1. CaSi (space group P-4m2): ML-DFT (r2SCAN) vibrational Helmholtz energy A_vib at 200 K 22.0 meV/atom
2. Sr6NbO8 (space group Fm-3m): ML-DFT (r2SCAN) vibrational Helmholtz energy A_vib at 200 K 29.5 meV/atom
3. CH₃EuO₇S (space group P4₁): ML-DFT (r2SCAN) vibrational Helmholtz energy A_vib at 200 K 134.4 meV/atom
4. Ca1 O6 Sb1 Ta1 (space group P-31c): ML-DFT (r2SCAN) vibrational Helmholtz energy A_vib at 200 K 58.8 meV/atom
5. Mg2 Mn1 Se6 Te1 (space group C2/c): ML-r2SCAN+U vibrational Helmholtz energy A_vib at 200 K -0.5 meV/atom
6. Cu1 Ga4 Pt6 Y7 (space group I-4m2): ML-DFT (r2SCAN) vibrational Helmholtz energy A_vib at 200 K -9.5 meV/atom
7. Ca3 Fe4 Ge8 Mg1 O24 (space group Pm): ML-r2SCAN+U vibrational Helmholtz energy A_vib at 200 K 62.1 meV/atom
8. Ce1 Cu2 F8 Tl1 (space group I422): ML-r2SCAN+U vibrational Helmholtz energy A_vib at 200 K 17.4 meV/atom
9. Li1 Mo1 Na1 O4 (space group P2₁/c): ML-DFT (r2SCAN) vibrational Helmholtz energy A_vib at 200 K 54.8 meV/atom
10. Ac2 O2 S1 (space group P-3m1): ML-DFT (r2SCAN) vibrational Helmholtz energy A_vib at 200 K 20.8 meV/atom
11. Al1 As2 Zr6 (space group P-62m): ML-DFT (r2SCAN) vibrational Helmholtz energy A_vib at 200 K 13.6 meV/atom
12. ZnGe2O5 (space group C2/c): ML-DFT (r2SCAN) vibrational Helmholtz energy A_vib at 200 K 65.8 meV/atom
13. Hf1 O7 Rb2 Si2 (space group P2₁/m): ML-DFT (r2SCAN) vibrational Helmholtz energy A_vib at 200 K 61.6 meV/atom
14. Mn1 O6 Se1 Zn2 (space group C2/c): ML-r2SCAN+U vibrational Helmholtz energy A_vib at 200 K 57.0 meV/atom
15. Ba1 Ca1 Na2 S3 Se1 (space group P1): ML-r2SCAN+rVV10 vibrational Helmholtz energy A_vib at 200 K 4.7 meV/atom
16. Ir4N (space group Pm-3m): ML-DFT (r2SCAN) vibrational Helmholtz energy A_vib at 200 K 16.4 meV/atom